Estimated by a model fitted to DFT

Crystal & Symmetry & Case & Theory & Remark & Result \\
\hline
diamond-cubic Ge & - & As on Ge's site next to interstitial Cu & ML-predicted HSE06 & shallow levels aren't counted & +2/0 level relative to the VBM 0.55 eV \\
monoclinic HfO2 & P21/c & Ag on Hf's site next to W on Hf's site & ML-predicted HSE06 & - & complex binding energy for total charge -4 -0.47 eV \\